Estimates, from a fitted model

Columns: ML-estimated band gap [eV]; ML-estimated linear thermal expansion coefficient [10⁻⁶/K]; ML-estimated Debye temperature θ_D [K]; ML-estimated bulk modulus [GPa]
Ta0.92Nb0.08Cl4 = 1.81 24.5 160 17.9
NaCdP [F-43m] = 1.07 23.5 290 47.5
KB5ZnO9 = 4.79 15.8 450 41.9
CsSbSe6 [P21/c] = 1.59 27.0 140 13.9
CuGe0.4O5TiZr0.6 = 2.31 7.5 520 162
ReP3Cl13 = 2.95 28.1 150 9.5
CsErS3Zn = 3.33 18.5 220 32.8
Cu2W0.97Mo0.03Se4 = 1.66 11.6 180 24.8
BiSbScO4Cl = 2.33 12.6 330 78
Ba2PdAg2(SeO)2 = 1.18 16.6 210 59
EuLiO12P4 = 3.69 10.8 440 63
F3TeClO4 = 4.11 33.0 190 13.5
Sr2CaMoSe0.15O5.85 = 2.24 11.1 420 115
Tl0.85S0.15 = 0.57 24.5 86 24.2
TbBiO3 = 2.84 10.4 290 91
Ba2PrPO6 = 5.28 10.8 390 119
CoTeS2 [Cmme] = 0.88 12.2 320 75
Sr2Bi7HO14 = 2.69 16.3 220 44.7
N2ZrF2(SO3)2 = 4.91 19.4 290 21.1
Ag2HgGeSSe3 [Cm] = 1.31 7.2 160 41.6
V2Cd2S7 = 1.32 10.1 240 40.5
NaY(TeO3)2 = 3.88 17.0 290 40.5
TaK(ClO4)2 = 5.12 37.7 240 18.7
Rb2NaScI6 = 2.83 34.0 120 13.2
Ca2HgN2 = 1.42 14.3 330 75
BaSm2Te3.95Se0.05 = 1.32 13.4 180 39.2
Ga2HgSe3.75Te0.25 = 1.82 8.9 200 40.4
K2Hg3Se4 = 1.86 24.0 140 24.0
MgAl2Se0.01Te0.99S3 = 3.61 7.7 300 43.4
Ga5AgTe2S6 = 2.50 8.3 250 43.8
Na2Hg5As4 [Cmcm] = 0.45 25.0 140 36.7
La2Nb4Cd2O15 = 3.69 9.1 380 122